P21/c Pb2O3(10-1) on R-3 MnTiO3(10-14) was studied in ML-r2SCAN+rVV10 with HSE06 band edges, where its VBO (Pb2O3 − MnTiO3) equals -0.4 eV.